Properties predicted by machine learning for materials that may not exist.

[ML-r²SCAN] Au1 Sc1 Sn1 [P-6m2, No. 187]: highest plasma frequency ωp in any direction = 1.7 eV
[ML-r²SCAN] As2 Mg1 Te1 [Fmmm, No. 69]: highest plasma frequency ωp in any direction = 3.7 eV
[ML-r²SCAN] Ca2 Ge1 Pu2 Sn1 [P4mm, No. 99]: highest plasma frequency ωp in any direction = 0.9 eV
[ML-r2SCAN+U] La5TiSn6O22 [Pmmn]: highest plasma frequency ωp in any direction = 1.0 eV
[ML-r²SCAN] FeInZrS3 [Cmcm]: highest plasma frequency ωp in any direction = 2.2 eV
[ML-r²SCAN] Fe2 Mo1 Si1 [P4/mmm, No. 123]: highest plasma frequency ωp in any direction = 4.0 eV
[ML-r²SCAN] Ge1 Pd7 Sr2 [P-4m2, No. 115]: highest plasma frequency ωp in any direction = 3.2 eV
[ML-r²SCAN] Ca4 P4 Pr3 Si4 [Pm, No. 6]: highest plasma frequency ωp in any direction = 3.2 eV
[ML-r²SCAN] Ca6 Ge5 [Ibam, No. 72]: highest plasma frequency ωp in any direction = 2.3 eV
[ML-r²SCAN] Ag8 In1 Zn2 [C2/m, No. 12]: highest plasma frequency ωp in any direction = 8.0 eV
[ML-r²SCAN] Ag1 K1 O2 Tm1 [P2/m, No. 10]: highest plasma frequency ωp in any direction = 4.4 eV
[ML-r²SCAN] TiPd2 [Cmmm]: highest plasma frequency ωp in any direction = 4.2 eV
[ML-r2SCAN+rVV10] Pd1 Sb2 Y2 [P6_3mc, No. 186]: highest plasma frequency ωp in any direction = 1.0 eV
[ML-r²SCAN] S1 Sb3 Te2 U6 [P4/mmm, No. 123]: highest plasma frequency ωp in any direction = 1.9 eV
[ML-r²SCAN] Nb5IrPt4 [P4/mmm]: highest plasma frequency ωp in any direction = 6.5 eV
[ML-r²SCAN] Al2 Nd6 O3 Y3 Zn1 [P4mm, No. 99]: highest plasma frequency ωp in any direction = 2.7 eV